Properties predicted by machine learning for materials that may not exist (not first-principles results).

According to ML-r2SCAN+rVV10, Sn₂Na₂S₃ in Cm has a predicted electronic band gap of 1.58 eV.
According to ML-r2SCAN+rVV10, BiTeS in R3̄ has a predicted electronic band gap of 0.37 eV.
At the ML-r2SCAN level, In₃PdCa₃Ge₂ in P6̄2m shows a predicted electronic band gap of 0.00 eV.
At the ML-r2SCAN level, NaSn2 in C2/m shows a predicted electronic band gap of 0.00 eV.
At the ML-r2SCAN level, InBeNi₂ in Fm3̄m shows a predicted electronic band gap of 0.00 eV.
At the ML-r2SCAN level, Zn₃AsP in P2₁/m shows a predicted electronic band gap of 0.28 eV.
According to ML-r2SCAN, Ba3SrAs2N6 in P-3 has a predicted electronic band gap of 2.06 eV.
At the ML-r2SCAN level, Pd₅CoTe₄ in I222 shows a predicted electronic band gap of 0.00 eV.